Estimated by a model fitted to DFT

Q: What does surrogate r2SCAN+rVV10 give for Fm-3m YN(100) on P63/mmc BaNiO3(11-20)?
A: The work of interfacial separation is 1.26 J m-2.

Q: What does surrogate r2SCAN+rVV10 give for P6/mmm MgB2(0001) on Pm-3m LaPd3(111)?
A: The work of interfacial separation is 3.13 J m-2.

Task: estimate the surrogate r2SCAN+rVV10 result for an α-W(110)/InTaO₄(010) junction (remark: this method failed a lab check: work of separation).
Answer: work of interfacial separation 2.15 J m-2

Task: estimate the surrogate r2SCAN+rVV10 result for a Ni₂Si(100)/Cs₂PtCl₆(100) junction (remark: this method failed a lab check: work of separation).
Answer: work of interfacial separation 0.57 J m-2

Task: estimate the surrogate r2SCAN+rVV10 result for a ThNi₂(0001)/LaRu₂(111) junction.
Answer: work of interfacial separation 3.26 J m-2

Task: estimate the surrogate r2SCAN+rVV10 result for a CoB(210)/Rb₂S₃(010) junction (remark: this method failed a lab check: work of separation).
Answer: work of interfacial separation 1.29 J m-2

Q: What does surrogate r2SCAN+rVV10 give for Pnma LaAsTe(100) on I-42d MgGeP2(110)?
A: The work of interfacial separation is 0.83 J m-2.

Task: estimate the surrogate r2SCAN+rVV10 result for a CoPt(101)/Y₂BiO₂(101) junction.
Answer: work of interfacial separation 1.66 J m-2

Task: estimate the surrogate r2SCAN+rVV10 result for a Ba₂In₂O₅(100)/SrF₂(110) junction.
Answer: work of interfacial separation 1.25 J m-2

Q: What does surrogate r2SCAN+rVV10 give for an InGaO₃(11-20)/Pb₂ZrTiO₆(110) [perovskite (100)] junction?
A: The work of interfacial separation is 2.03 J m-2.

Task: estimate the surrogate r2SCAN+rVV10 result for a LaRu₂(111)/Ti₂C(111) junction.
Answer: work of interfacial separation 3.27 J m-2

Task: estimate the surrogate r2SCAN+rVV10 result for a Pb(110)/ScS(100) junction.
Answer: work of interfacial separation 0.66 J m-2